ML-r²SCAN+rVV10 predicts that BaCaBi4 (R-3m) has a bulk modulus of 36.2 GPa. ML-DFT-r2SCAN predicts that BaGa4O7 (Pmn21) (remark: without LO-TO splitting) has a highest zone-center phonon of 816 cm-1. ML-DFT-r2SCAN predicts that LaF4C4O4 (C2/c) has an electronic permittivity by r2SCAN of 2.56. ML-DFT-r2SCAN gives calcium molybdate (Cmmm) a shear modulus of 56 GPa.